Surrogate-model predictions (not first-principles results)

Compound; Space group; Theory; r2SCAN-calculated ε_inf
Na2Sr2LuScTe6; Cmcm; ML-r2SCAN meta-GGA; 6.63